Estimates for ideal, clean interfaces

{"formula": "film of hexagonal C (0001) on orthorhombic CrB (010)", "xc": "ML-r2SCAN+rVV10", "ideal work of separation [J m⁻²]": 1.44}
{"formula": "film of tetragonal AgIn5Se8 (001) on tetragonal AlInAs2 (001) [zincblende (100)]", "xc": "ML-r2SCAN+rVV10", "ideal work of separation [J m⁻²]": 0.86}
{"formula": "Pm-3m ScRh3(110) on Pnma NdRhO3(100)", "xc": "ML-r2SCAN+rVV10", "remark": "this method failed a lab check: work of separation", "ideal work of separation [J m⁻²]": 3.41}
{"formula": "TaN-terminated ε-Fe2N-type Ta2N (11−21)–Ti (0001) interface", "xc": "ML-r2SCAN+rVV10", "remark": "this method has passed no lab check, and failed one on pairs that react", "ideal work of separation [J m⁻²]": 4.48}
{"formula": "film of rhombohedral HgIn (01-12) on orthorhombic perovskite YScO3 (110)", "xc": "ML-r2SCAN+rVV10", "remark": "this method failed a lab check: work of separation", "ideal work of separation [J m⁻²]": 0.88}
{"formula": "film of hexagonal WC (10-11) on B1 MgO (100)", "xc": "ML-r2SCAN+rVV10", "remark": "this method failed a lab check: work of separation", "ideal work of separation [J m⁻²]": 0.95}
{"formula": "film of trigonal ZrSe2 (0001) on ε-GaSe (0001)", "xc": "ML-r2SCAN+rVV10", "ideal work of separation [J m⁻²]": 0.32}
{"formula": "film of hexagonal Tc (10-10) on hexagonal Pr (0001)", "xc": "ML-r2SCAN+rVV10", "ideal work of separation [J m⁻²]": 3.46}